The numbers that follow are not calculations or measurements: all are machine-learned estimates of what the specified method would give. Some random noise has been added.

Result for the N vacancy with one Ta atom in place of a host Si atom as its nearest neighbour in β-Si3N4, estimated HSE06 level, binding energy (energy released when two neutral defects form a neutral pair): 1.8 eV.
This section concerns a single vanadium interstitial bound to a cluster of two Be substituted next to a vacancy in germanium, whose sequential binding energy (energy with which the preformed neutral cluster holds one further neutral interstitial) in estimated HSE06 is 2.3 eV.
Estimated HSE06 | the Ga_Cu substitutional defect adjacent to Si substituting for Cu in cuprite Cu2O | association energy (energy released on pairing, with all species neutral) | 1.38 eV
In estimated HSE06, the binding energy of the added interstitial associated with one Na atom in an interstitial position held at the dopant-decorated vacancy Ge4V in Si (Fd-3m) (remark: all defects neutral) is 2.0 eV.
Method: estimated r2SCAN; property: segregation energy (final minus initial energy as the dopant leaves the semiconductor interior for the best interface site); structure: a single Pd interstitial at the junction of amorphous Lu0.8Ti0.2O1.6 and Si(001) (remark: an idealized interface; a learned potential made the glass); value: -0.5 eV.
We report the estimated r2SCAN+rVV10 work of separation for CuPd(110) on β-YF3-type YF3(001) with 6.9e14 atoms/cm² of Mg trapped beneath the film (remark: this method failed a lab check: a work of adhesion's change between two substrates) as about 1.6 J/m².
In the estimated r2SCAN description of Ir(111)/K2NiF4-type Sr2TiO4(001) with a sheet density of 3.3e14 N atoms per cm² between film and substrate (remark: not checked against measurements), the relaxed work of separation (impurity left on the energetically preferred surface) is about 0.8 J/m2.
Estimated r2SCAN impurity-modified work of separation for the Sn(100)/ZrO2(001) (tetragonal zirconia structure) interface after the addition of 1.1e15 F atoms per square centimetre (remark: not checked against measurements): 0.98 J/m2.
Estimated r2SCAN puts the work of separation after relaxation for the Co(0001)/Sr-ended orthorhombic perovskite-type SrHfO3(101) interface after the addition of N at a coverage of 0.21 ML (remark: not checked against measurements) at about 1.0 J/m².
Estimated r2SCAN | an interstitial Cu atom at the boundary between Si(001) and a film of amorphous La0.8Si0.2O1.6 (remark: an idealized interface; a learned potential made the glass) | segregation energy (final minus initial energy as the dopant leaves the semiconductor interior for the best interface site) | 0.32 eV
Method: estimated HSE06; property: binding energy (neutral pair relative to its separate neutral parts, positive if bound); structure: SiC (P63mc) containing the B_i defect and Ga substituting for Si as nearest neighbours; value: 3.4 eV.
Density functional theory with estimated HSE06 puts the neutral-pair binding energy for diamond containing N at a site normally held by C and a substitutional Mo atom as nearest neighbours at 4.9 eV.
For an interstitial Al atom sitting between the Na film and the Ge(111) surface (remark: an idealized interface), estimated r2SCAN gives the bulk-to-interface segregation energy as about -3.2 eV.
